Calculated results with some random noise added

At the approximate HSE06 level, the Ag_Zn-Al_Zn complex in zinc-blende ZnS shows a complex binding energy, Ag_Zn(0) + Al_Zn(+1) → Ag_Zn–Al_Zn(+1) of 0.16 eV.
According to approximate HSE06, a F_i interstitial beside Ga substituting for Si in SiGe, ordered as zinc blende (the real alloy is random) (remark: Ga_Si–F_i(0) can rearrange into a lower defect; Ga_Si–F_i can rearrange into a lower defect; F_i(+1) can rearrange into a lower defect; F_i can rearrange into a lower defect) has a binding energy (positive if they attract) (Fermi level at the valence band's top) of 0.61 eV.
According to approximate HSE06, carbon at a silicon site paired with a S_O substitution in alpha-quartz SiO2 in P3221 (remark: C_Si–S_O can rearrange into a lower defect; the host may rearrange around C_Si–S_O(+2)) has a binding energy of the pair in charge state +2 of 1.84 eV.
At the approximate HSE06 level, the first-neighbour pair formed by substitutional Be on the Ga site and the Ca_Ga substitutional defect in wurtzite GaN in P63mc shows an energy released by the reaction Be_Ga(-1) + Ca_Ga(0) → Be_Ga–Ca_Ga(-1) of 0.7 eV.
According to approximate HSE06, the Al_Y-H_i complex in cubic Y2O3 has an energy lowering upon pairing, Al_Y(0) + H_i(+1) → Al_Y–H_i(+1) of 0.98 eV.
According to approximate HSE06, substitutional Ti on the Hf sublattice beside C on the O site in HfO2 in Pca21 has an energy released by the reaction C_O(-2) + Ti_Hf(-2) → C_O–Ti_Hf(-4) of -0.57 eV.
According to approximate HSE06, gallium on the aluminum site next to silicon replacing an aluminum atom in θ-Al2O3 has a stabilization energy of the pair in Ga_Al(0) + Si_Al(-1) → Ga_Al–Si_Al(-1) of 0.75 eV.
At the approximate HSE06 level, the Na_Cu-H_i pair in Cu2O in Pn-3m shows an energy lowering upon pairing, Na_Cu(0) + H_i(0) → Na_Cu–H_i(0) of 0.18 eV.
At the approximate HSE06 level, Y substituting for Zr and substitutional La on the Hf site on neighbouring sites in HfZrO4 in Pc (an ordered alloy) shows a binding energy for La_Hf(-1) + Y_Zr(-1) → La_Hf–Y_Zr(-2) of -0.58 eV.
At the approximate HSE06 level, germanium substituting for silicon next to a tellurium atom occupying a silicon site in Si-I shows an association energy for Ge_Si(0) + Te_Si(0) → Ge_Si–Te_Si(0) of -0.2 eV.
At the approximate HSE06 level, one Nb atom in place of a host Mo atom directly beside a vacant Mo site in 2H-MoS2 (remark: Nb_Mo–v_Mo(-3) may not be converged) shows a binding energy of the pair in charge state -3 of -0.72 eV.
At the approximate HSE06 level, a complex of substitutional Ga on the Si site and substitutional Si on the C site at nearest-neighbour separation in 4H-SiC (remark: Ga_Si–Si_C(+1) can rearrange into a lower defect; Ga_Si–Si_C can rearrange into a lower defect) shows a binding energy (positive if they attract) (Ga_Si(0) + Si_C(+1) → Ga_Si–Si_C(+1)) of 1.36 eV.